ML-r²SCAN+rVV10 gives the (100) surface plane of OsSeS [P21/c] a surface energy of 1.5 J/m².
ML-r²SCAN+rVV10 predicts that the (210) surface of Y2S [Pnma] has a surface energy of 1.1 J/m².